Machine-learning estimates, not calculations

Q: What does surrogate r2SCAN+rVV10 give for the Ba(110)/Sn-terminated SrSnO$_3$(010) interface (remark: this method failed a lab check: a work of adhesion's change between two substrates)?
A: The work of separation is 2.82 J/m².

Task: estimate the surrogate r2SCAN+rVV10 result for P3121 IrGe4(10-11) on I4/mmm Ba2PbO4(001) (remark: this method failed a lab check: work of separation).
Answer: work of separation 1.36 J/m²

Q: What does surrogate r2SCAN+rVV10 give for PtGe(011) with a ScB$_2$(10$\bar{1}$1) overlayer?
A: The work of separation is 2.42 J/m².

Task: estimate the surrogate r2SCAN+rVV10 result for hexagonal GaN(10$\bar{1}$0) with a TiRu(100) overlayer (remark: this method failed a lab check: work of separation).
Answer: work of separation 3.02 J/m²

Task: estimate the surrogate r2SCAN+rVV10 result for the Be(0001)/LaInO$_3$(100) interface (remark: this method failed a lab check: a work of adhesion's change between two substrates).
Answer: work of separation 1.93 J/m²

Q: What does surrogate r2SCAN+rVV10 give for FePt(101) with an In(101) overlayer?
A: The work of separation is 2.36 J/m².

Q: What does surrogate r2SCAN+rVV10 give for the Hf(0001)/WO$_2$(100) interface (remark: this method has passed no lab check, and failed one on pairs that react)?
A: The work of separation is 3.43 J/m².

Task: estimate the surrogate r2SCAN+rVV10 result for hexagonal NbN(10$\bar{1}$0) with a Fe(110) overlayer.
Answer: work of separation 3.34 J/m²

Task: estimate the surrogate r2SCAN+rVV10 result for NbIr$_3$(111) with an ErAs(100) overlayer.
Answer: work of separation 2.76 J/m²

Task: estimate the surrogate r2SCAN+rVV10 result for NaI(100) with a TaTe$_2$(20$\bar{1}$) overlayer (remark: this method failed a lab check: work of separation).
Answer: work of separation 0.22 J/m²

Q: What does surrogate r2SCAN+rVV10 give for Ba$_2$ZrO$_4$(001) with a PtSb(10$\bar{1}$1) overlayer (remark: this method failed a lab check: work of separation)?
A: The work of separation is 0.92 J/m².

Q: What does surrogate r2SCAN+rVV10 give for the CuAu(101)/W-terminated W$_2$B(001) interface (remark: this method has passed no lab check, and failed one on pairs that react)?
A: The work of separation is 4.17 J/m².

Q: What does surrogate r2SCAN+rVV10 give for NbAs(001) with an Ag(110) overlayer?
A: The work of separation is 2.72 J/m².

Q: What does surrogate r2SCAN+rVV10 give for Fddd TiGe2(010) on P63/mmc Na3As(10-10) (remark: this method failed a lab check: work of separation)?
A: The work of separation is 0.88 J/m².

Q: What does surrogate r2SCAN+rVV10 give for I4/mmm MoSi2(101) on R-3m RbLuS2(10-14) (remark: this method failed a lab check: work of separation)?
A: The work of separation is 0.7 J/m².

Q: What does surrogate r2SCAN+rVV10 give for P63/mmc Nb2AlC(0001) on Pn-3m SiC2N4(111) (remark: this method failed a lab check: work of separation)?
A: The work of separation is 2.29 J/m².

Task: estimate the surrogate r2SCAN+rVV10 result for Sc$_2$Si$_2$O$_7$(110) with a BaO(100) overlayer.
Answer: work of separation 0.98 J/m²

Task: estimate the surrogate r2SCAN+rVV10 result for Ag$_2$O(110) with a RbCl(100) overlayer.
Answer: work of separation 0.58 J/m²

Q: What does surrogate r2SCAN+rVV10 give for La$_2$O$_2$Te(101) with a CaO$_2$H$_2$(0001) overlayer?
A: The work of separation is 0.72 J/m².

Q: What does surrogate r2SCAN+rVV10 give for SrZnO$_2$(001) with a HfTe$_2$(0001) overlayer (remark: this method failed a lab check: work of separation)?
A: The work of separation is 0.53 J/m².

Q: What does surrogate r2SCAN+rVV10 give for ScTaO$_4$(110) with a Nb$_3$Pt(110) overlayer (remark: this method failed a lab check: work of separation)?
A: The work of separation is 2.65 J/m².

Task: estimate the surrogate r2SCAN+rVV10 result for PdTe(0001) with an YZn(110) overlayer.
Answer: work of separation 2.87 J/m²

Q: What does surrogate r2SCAN+rVV10 give for TaIr$_3$(100) with a RuAl(100) overlayer?
A: The work of separation is 6.32 J/m².

Task: estimate the surrogate r2SCAN+rVV10 result for SrGeTeO$_6$(11$\bar{2}$0) with a Cu$_3$Au(111) overlayer (remark: this method failed a lab check: work of separation).
Answer: work of separation 1.74 J/m²